Surrogate-model predictions for possibly hypothetical materials (not first-principles results)

ML-DFT (LDA) run on manganese antimonide Mn3Sb2 in R-3m finished: formation energy = 0.08 eV atom⁻¹